Estimates from a network trained on simulations for possibly hypothetical materials (not calculations)

With ML-r2SCAN+rVV10, we obtain for a bilayer of YTe2Se (remark: this method failed a lab check) an ideal work of separation of 0.39 J m-2.